ML estimates for possibly hypothetical materials

According to ML-r2SCAN meta-GGA, LiY6V2CoTe6 (C2/m) has a bare plasma frequency ω_pl of 1.01 eV.